Estimates from a network trained on simulations.

## silica (111) (α-cristobalite type)/cobalt aluminide (110) interface
ML-r²SCAN+rVV10 with HSE06 band edges results
electron barrier: 4.54 eV

## Pd(111) on ZnF2(100) (rutile structure)
ML-r²SCAN+rVV10 with HSE06 band edges results
electron barrier: 1.93 eV

## thortveitite-structured scandium disilicate (110)/iron (110) interface
ML-r²SCAN+rVV10 with HSE06 band edges results
electron barrier: 1.82 eV

## rutile-structured zinc fluoride (100)/AgMg (110) interface
ML-r²SCAN+rVV10 with HSE06 band edges results
electron barrier: 0.68 eV

## orthorhombic perovskite-structured lanthanum indate (001)/copper (001) interface
ML-r²SCAN+rVV10 with HSE06 band edges results
electron barrier: 1.54 eV

## wurtzite-structured zinc oxide (10−10)/zinc (0001) interface
ML-r²SCAN+rVV10 with HSE06 band edges results
electron barrier: 0.03 eV

## Tl(0001) on Al2O3(11−20) (corundum structure)
ML-r²SCAN+rVV10 with HSE06 band edges results
electron barrier: 2.53 eV

## scheelite-structured calcium molybdate (001)/gold (001) interface
ML-r²SCAN+rVV10 with HSE06 band edges results
electron barrier: 1.03 eV

## scheelite-structured barium tungstate (001)/molybdenum (110) interface
ML-r²SCAN+rVV10 with HSE06 band edges results
electron barrier: 1.66 eV

## orthorhombic perovskite-structured lanthanum indate (100)/molybdenum (110) interface
ML-r²SCAN+rVV10 with HSE06 band edges results
electron barrier: 0.76 eV

## orthorhombic perovskite-structured lanthanum indate (100)/palladium (001) interface
ML-r²SCAN+rVV10 with HSE06 band edges results
electron barrier: 2.00 eV

## Al3Sc(111) on Li2O(110) (antifluorite structure)
ML-r²SCAN+rVV10 with HSE06 band edges results
electron barrier: 2.81 eV

## Pd(001) on MgGa2O4(001) (spinel structure)
ML-r²SCAN+rVV10 with HSE06 band edges results
electron barrier: 1.99 eV

## lithium niobate-structured lithium niobate (11−20)/aluminum (001) interface
ML-r²SCAN+rVV10 with HSE06 band edges results
electron barrier: 0.53 eV

## Rh(001) on LaGaO3(010) (orthorhombic perovskite structure)
ML-r²SCAN+rVV10 with HSE06 band edges results
electron barrier: 3.01 eV

## Zr(0001) on CaTiO3(001) (orthorhombic perovskite structure)
ML-r²SCAN+rVV10 with HSE06 band edges results
electron barrier: -0.01 eV

## Ni(001) on SrO(001) (rock salt structure)
ML-r²SCAN+rVV10 with HSE06 band edges results
electron barrier: 2.12 eV

## Pb(111) on TiO2-ended SrTiO3(001) (cubic perovskite structure)
ML-r²SCAN+rVV10 with HSE06 band edges results
electron barrier: 0.28 eV

## X2 oxyorthosilicate-structured yttrium orthosilicate (001)/nickel (111) interface
ML-r²SCAN+rVV10 with HSE06 band edges results
electron barrier: 3.39 eV

## Ti-terminated orthorhombic perovskite-structured calcium titanate (010)/gold (111) interface
ML-r²SCAN+rVV10 with HSE06 band edges results
electron barrier: 1.00 eV

## rutile-structured tin dioxide (101)/gallium (010) interface
ML-r²SCAN+rVV10 with HSE06 band edges results
electron barrier: -0.28 eV

## AgMg(110) on LiGaO2(100) (β-NaFeO2 structure)
ML-r²SCAN+rVV10 with HSE06 band edges results
electron barrier: 1.23 eV

## olivine-structured beryllium aluminate (101)/titanium nitride (001) interface
ML-r²SCAN+rVV10 with HSE06 band edges results
electron barrier: 3.65 eV

## silicon nitride (10−10) (α-silicon nitride type)/zirconium (0001) interface
ML-r²SCAN+rVV10 with HSE06 band edges results
electron barrier: 3.28 eV